Crystal  Space group  Theory  Bulk resistivity at room temperature [uOhm cm]
Sc₃Ti₅N₈  R3̄m  ML-r2SCAN  19
Y₃Zr₂C₄  C2/m  ML-PBEsol  57
BaSr₁₄Sn₂Au₅N₄  C2/m  ML-r2SCAN  128
DyZn₅  Pm3̄n  ML-r2SCAN  20
AlZr4N3  Pm-3m  ML-r2SCAN  42
AcTh₃Ru₄  P2₁/m  ML-r2SCAN  47
NiPd₈Au₂  P1̄  ML-r2SCAN  10
Y₈Zn₈Cu₁₁Ag  Immm  ML-r2SCAN  48